{"formula": "Na₃CeNpCuS₆", "sg": "#10", "xc": "ML-DFT (r2SCAN)", "mean lattice thermal conductivity with one isotope of each element at 300 K by the Boltzmann equation in r2SCAN [W/(m K)]": 1.6}
{"formula": "AgIn(TeO4)2", "sg": "P42/m", "case": "at 300 K", "xc": "ML-DFT (r2SCAN)", "isotopically pure lattice thermal conductivity [W/(m K)]": 2.5}